ML estimates for known or invented materials (not calculations)

SrBi<sub>2</sub>O<sub>4</sub> bilayer; ML-r²SCAN+rVV10 (remark: this method failed a lab check); work of separation W<sub>sep</sub>: 0.353 J/m2
TiNBr bilayer; ML-r²SCAN+rVV10 (remark: this method failed a lab check); work of separation W<sub>sep</sub>: 0.245 J/m2
bilayer AgGaP2Si6; ML-r²SCAN+rVV10 (remark: this method failed a lab check); work of separation W<sub>sep</sub>: 0.351 J/m2
ZnAs<sub>2</sub>O<sub>4</sub> bilayer; ML-r²SCAN+rVV10 (remark: this method failed a lab check); work of separation W<sub>sep</sub>: 0.353 J/m2
FeGeTe<sub>3</sub> bilayer; ML-r²SCAN+rVV10 (remark: this method failed a lab check); work of separation W<sub>sep</sub>: 0.306 J/m2
Nb<sub>2</sub>RbS<sub>4</sub> bilayer; ML-r²SCAN+rVV10 (remark: this method failed a lab check); work of separation W<sub>sep</sub>: 0.351 J/m2
MnSb<sub>2</sub>Te<sub>4</sub> bilayer; ML-r²SCAN+rVV10 (remark: this method failed a lab check); work of separation W<sub>sep</sub>: 0.314 J/m2
ZrTeS bilayer; ML-r²SCAN+rVV10 (remark: this method failed a lab check); work of separation W<sub>sep</sub>: 0.283 J/m2
CrCuP<sub>2</sub>S<sub>6</sub> bilayer; ML-r²SCAN+rVV10 (remark: this method failed a lab check); work of separation W<sub>sep</sub>: 0.268 J/m2
SnCPH<sub>3</sub>O<sub>3</sub> bilayer; ML-r²SCAN+rVV10 (remark: this method failed a lab check); work of separation W<sub>sep</sub>: 0.205 J/m2
CaB<sub>2</sub>N<sub>2</sub>H<sub>10</sub> bilayer; ML-r²SCAN+rVV10 (remark: this method failed a lab check); work of separation W<sub>sep</sub>: 0.277 J/m2
Ta<sub>3</sub>SI<sub>7</sub> bilayer; ML-r²SCAN+rVV10 (remark: this method failed a lab check); work of separation W<sub>sep</sub>: 0.262 J/m2